Estimates from a network trained on simulations for materials that may not exist (not first-principles results):

formula	symmetry	method	imaginary part of the interband dielectric function at 0.5 eV
ordered PrGa₁.₅Al₀.₅Sn₂	P-4m2, No. 115	ML-r2SCAN	92
Na-Y-Pt-Au compound NaYPtAu	Amm2, No. 38	ML-r2SCAN	44
Ca-Y-Sc compound Ca₂YSc₃	P4/mmm, No. 123	ML-r2SCAN	53
RbScBr₃ (rubidium scandium bromide)	P6₃/mmc, No. 194	ML-r2SCAN+rVV10	0.6
PdCaGe₂ (palladium calcium germanide)	Pmn2₁, No. 31	ML-r2SCAN	30
Y-Mg-In compound Y₇Mg₂In₁₅	Fdd2, No. 43	ML-r2SCAN	86
YNiPt2	P4/mmm	ML-r2SCAN	17
SiFe₆In₅	Cmmm, No. 65	ML-r2SCAN	59
Sr₆LaPoPt₈	Im-3m, No. 229	ML-r2SCAN	36
BaPt₂As₂ (barium platinum arsenide)	I4/mmm, No. 139	ML-r2SCAN	29
TaGa₂Si₂ (tantalum gallium silicide)	P4/mbm, No. 127	ML-r2SCAN	58
Mn₂Al₃Si₄ (manganese aluminum silicide)	Cmce, No. 64	ML-r2SCAN	34